Cs7Rb2Ag3As2Cl6 in R-3m, neutral Cl vacancy, Cl-rich; ML-r2SCAN+rVV10; formation energy 4.79 eV